Please note that all values here are machine-learned estimates of the indicated method's results, not actual calculations or measurements. Some random noise has been added.

Modelling a single S interstitial attached to the dopant-decorated vacancy Mg4V in silicon with ML-predicted HSE06, one finds that the interstitial detachment energy (cost of moving the added interstitial far from the cluster, all species neutral) is about 4.77 eV.
Checked the ML-predicted HSE06 interstitial trapping energy for a single C2V defect in silicon after capturing the Ti interstitial (remark: all defects neutral) and got 4.10 eV.
Question: For a cluster of one In substituted next to a vacancy in silicon with an extra O atom between lattice sites attached, what is the interstitial trapping energy (energy before capture minus energy after, neutral charge states throughout) in ML-predicted HSE06? Answer: about 2.3 eV.
As for a single Sb3V defect in germanium with Au at an interstitial site attached (remark: all defects neutral), the incremental interstitial binding energy with ML-predicted HSE06 comes out at about 3.1 eV.
Property: trapping energy (energy released when the neutral cluster binds one more neutral interstitial); system: an extra N atom between lattice sites trapped by a vacancy with three B on neighbouring lattice sites in germanium; ML-predicted HSE06 value: 4.15 eV.
[ML-predicted HSE06] The defect-defect binding energy for S on a host lattice site immediately neighbouring a single Se atom replacing Si in silicon (remark: all defects neutral) is 2.1 eV.
Note that the ML-predicted HSE06 interstitial trapping energy (energy before capture minus energy after, neutral charge states throughout) for the complex formed when F at an interstitial site joins a cluster of three Mg substituted next to a vacancy in silicon is about 3.4 eV.
The ML-predicted HSE06 number for the defect-defect binding energy of Ge (Fd-3m) with a substitutional Fe atom sitting right next to the Au-on-Ge substitution (remark: all defects neutral) is 0.42 eV.
Using ML-predicted HSE06, we find that the binding energy (energy released when two neutral defects form a neutral pair) for the N_Ge substitutional defect paired with Nb occupying one Si site at nearest-neighbour distance in SiGe, ordered as zinc blende (the real alloy is random) is 2.7 eV.
[ML-predicted HSE06] The binding energy (separated minus paired, all defects neutral) for a single Pt interstitial in the first coordination shell of interstitial Pd in SiGe (F-43m) is about 1.1 eV.
For B at a site normally held by Ge paired with S at an interstitial site at nearest-neighbour distance in SiGe, the ML-predicted HSE06 neutral binding energy (referenced to the two isolated neutral defects, positive if pairing is favoured) is 1.13 eV.
For the defect binding energy (pair and separate parts all uncharged, positive means bound) of the Fe_Si substitutional defect and one Te atom in place of a host Si atom on neighbouring sites in Si, ML-predicted HSE06 yields about 2.4 eV.
Method: ML-predicted HSE06; property: interstitial-to-cluster binding energy; structure: the N interstitial added to a vacant site bordered by three In in substitutional positions in germanium (remark: all defects neutral); value: 4.2 eV.
The ML-predicted HSE06 functional places the neutral-pair binding energy for a single Ge vacancy as a nearest neighbour of the vanadium-on-Ge substitution in SiGe at 2.54 eV.
